Rough figures, taken from calculations and perturbed at random

[approximate HSE06] beta-Si3N4 (P63/m), nearest-neighbour pair of P on the Si sublattice and an extra O atom between lattice sites: fixed-charge binding energy for P_Si(+1) + O_i(0) → P_Si–O_i(+1) = -0.29 eV
[approximate HSE06] HfZrO4 (Pc), one H atom in an interstitial position paired with a single La atom replacing Hf at nearest-neighbour distance, an ordered alloy: binding energy (positive if they attract) (Fermi level at mid-gap) = 0.13 eV
[approximate r2SCAN] BN, Ga(i) [+1], hexagonal: migration energy (within the (0 0 1) plane) = 0.31 eV
[approximate HSE06] 2H-WSe2, N_Se-H_i pair: binding energy (positive if they attract) (N_Se(-1) + H_i(+1) → N_Se–H_i(0)) = 1.98 eV
[approximate HSE06] monoclinic HfO2, S_O-V_O pair (remark: a level of S_O–v_O may be missing): energy released by the reaction S_O(-1) + v_O(-1) → S_O–v_O(-2) = 0.94 eV
[approximate HSE06] rock-salt MgO, nearest-neighbor pair of Ga in place of one Mg atom and F at an O site: ε(+2/0) above the valence band maximum = 4.83 eV
[approximate HSE06] bixbyite In2O3, hafnium atom occupying an indium site paired with a V_In vacancy (remark: Hf_In–v_In(+2) can rearrange into a lower defect; the host may rearrange around Hf_In–v_In(+2); the host may rearrange around v_In(+1)): fixed-charge binding energy (q = +2) = 0.22 eV
[approximate HSE06] alpha-Al2O3 (R-3c), chlorine in place of one oxygen atom next to an extra, interstitial oxygen atom (remark: Cl_O–O_i(+5) can rearrange into a lower defect; Cl_O–O_i(+5) has rearranged away from the named sites; Cl_O–O_i(+5) may not be converged): transition level below conduction band (+5/+2) = 8 eV
[approximate r2SCAN] NiSi (Pnma), vacancy-mediated Pd_Ni (V_Ni partner), orthorhombic: migration barrier (in all three dimensions) = 2.61 eV
[approximate HSE06] crystalline InGaZnO4, with Ga and Zn ordered in rows, first-neighbour pair formed by one H atom in an interstitial position and the W-on-In substitution (remark: W_In–H_i(+4) may not be converged; W_In(+3) may not be converged): binding energy (attraction positive) for W_In(+3) + H_i(+1) → W_In–H_i(+4) = -0.76 eV
[approximate HSE06] wurtzite AlN (P63mc), Li-on-Al substitution directly beside the Y_Al substitutional defect: binding energy (attraction positive) for Li_Al(-1) + Y_Al(0) → Li_Al–Y_Al(-1) = 0.55 eV
[approximate r2SCAN] ZnS, Si interstitial with charge +4, zinc-blende (remark: In r2SCAN a form with the displaced host atom further from the guest, or the host further rearranged, lies up to 0.5 eV below the lowest compact form): diffusion barrier (in all three dimensions) = 2.09 eV
[approximate HSE06] wurtzite ZnO, N occupying one O site with the Na-on-Zn substitution as its nearest neighbour (remark: at or just beyond a band edge in HSE06): energy of the -1/-2 transition above the valence band top = 3.23 eV
[approximate HSE06] beta-Ga2O3 (C2/m), Ca at a site normally held by Ga in the first coordination shell of Mg on the Ga sublattice: -1/-2 transition level relative to the CBM (downward) = 2.82 eV
[approximate HSE06] 2H-WS2, C substituting for S as a nearest neighbour of one Ta atom in place of a host W atom: energy lowering upon pairing, C_S(-1) + Ta_W(-1) → C_S–Ta_W(-2) = -0.77 eV
[approximate r2SCAN] ZrSiO4, +1 state of Cu on interstitial sites, zircon-type: diffusion barrier (along [0 0 1]) = 0.14 eV